Estimated by a model fitted to DFT

With ML-predicted HSE06, we obtain for a defect pair of O-site S and Hf-site W (S_O–W_Hf) in polar orthorhombic HfO₂ [Pca2₁] (remark: shallow levels aren't counted) a transition level ε(2+/+) measured from the VBM of 3.12 eV.